{"compound": "amorphous As76La14Sn10 oxide", "method": "ML-r²SCAN+rVV10", "remark": "a learned potential made the glass", "formation energy [eV/atom]": -1.86}
{"compound": "amorphous Y55Sc45 oxide", "method": "ML-r²SCAN+rVV10", "remark": "a learned potential made the glass", "formation energy [eV/atom]": -3.77}